Approximate values: calculated results with some random noise added.

We consider Fe in place of Al, Ga or In at the interface of In0.5Al0.5P on In0.5Ga0.5P(001) (1.55×10¹⁴ per cm²), for which the approximate HSE06 segregation energy (from the interior of In0.5Al0.5P) is about 0.0 eV.
Approximate r2SCAN segregation energy (from the interior of Si) for Pb substituting for Ge or Si at the Si/Si0.75Ge0.25(001) interface (0.83 × 10¹⁴ atoms per square centimeter) (remark: the alloy is an ordered stand-in): -0.10 eV.
The entry for O in an interfacial interstitial site of the GaAs/Ge(001) heterostructure (0.78 × 10¹⁴ atoms per square centimeter) (remark: a nearly equal site gives another shift) records the approximate r2SCAN segregation energy (from the interior of GaAs) as -0.52 eV.
Going by approximate r2SCAN, the segregation energy (from the interior of Si) for H in an interfacial interstitial site of the Si0.75Ge0.25/Si(110) heterostructure (0.6 × 10¹⁴ atoms per square centimeter) (remark: the alloy is an ordered stand-in) should be about 0.07 eV.
Evaluating the segregation energy (from the interior of GaAs) for N replacing As at the interface between AlAs and the GaAs(001) substrate (0.78 × 10¹⁴ atoms per square centimeter) with approximate r2SCAN gives about -1.2 eV.
